Estimates, from a fitted model

compound | ML-estimated Debye temperature [K]
Au0.2Pd0.8Te2 (#164) 204
O0.9Tl0.1 198
Sb2Cr3S2 (#12) 303
Mg5ScP3 457
Na2C2Sb2O 196
Y0.9Er0.1 225
O3P7 296
Lu5Te2Pd2 184
SrFe4P12 654
R32 YCo3Al9 560
Mo3NiSi3 543
SnAu0.7Pt0.3 177
LaIr4Ge12 255
Te2AuPd 174
W5PSi2 357
Ta1.79Mn1.21 315